| formula | symmetry | case | method | lattice thermal diffusivity [mm²/s] |
|---|---|---|---|---|
| Ni2Se3O8 | C2/c | at 300 K | ML-r²SCAN+U | 1.42 |
| orthorhombic BaHg₂S₅Zn₂ | P222₁, #17 | 300 K | ML-r²SCAN+rVV10 | 0.43 |
| TlAsSe2 | R-3m | at 300 K | ML-r²SCAN+rVV10 | 0.58 |
| monoclinic ordered Bi₂S₁.₅Se₁.₅ | Cc, #9 | 300 K | ML-r²SCAN+rVV10 | 0.72 |